Crystal & Space group & Case & Method & Remark & (+/0) donor level above the valence band [eV] \\
\hline
CuSr3O4 & #141 & Cu self-interstitial & ML-r2SCAN with HSE06 band edges & further charges may be stable & 2.4 \\
Cu2CdSnS4 & I-42m & In on Cd's site & ML-DD-RSH-CAM & further charges may be stable & 1.6 \\
SnZn2SiP4 & #82 & substitutional Al impurity at the Zn site & ML-HSE06 & further charges may be stable & 1.9 \\
ordered Hf0.5Ti0.5O2 & #88 & substitutional Ta impurity at the Hf site & ML-HSE06 & further charges may be stable & 3.8 \\
In3Sc2YSe6 & #12 & substitutional Zr impurity at the Y site & ML-r2SCAN+rVV10 with HSE06 band edges & further charges may be stable & 0.3 \\
As2SeS2 & #14 & substitutional Cl impurity at the Se site & ML-HSE06 & further charges may be stable & 1.3 \\
ordered Sc0.25In0.75N & #6 & N-site vacancy & ML-HSE06 & further charges may be stable & 1.6 \\
ZnGa4S7 & C2 & Al on Zn's site & ML-HSE06 & further charges may be stable & 3.0 \\
AlScCO & #186 & substitutional P impurity at the C site & ML-DD-RSH-CAM & further charges may be stable & 2.3 \\
Li3BN2 & #14 & N self-interstitial & ML-r2SCAN with HSE06 band edges & further charges may be stable & 0.7 \\
AgC3N2H6S & P-1 & O on N's site & ML-HSE06 & further charges may be stable & 2.1 \\
Hf2SiO6 & #1 & substitutional Cl impurity at the O site & ML-HSE06 & further charges may be stable & 5.5 \\